As a reference point, CsRuSe2O8 has an ML-estimated index n of 1.90.
K$_{3}$SbS$_{3}$ (room temperature) — ML-estimated refractive index: 1.96
yeah Ca$_{2}$Cr$_{3}$O$_{12}$Rb$_{2}$ has an ML-estimated refractive index of 1.8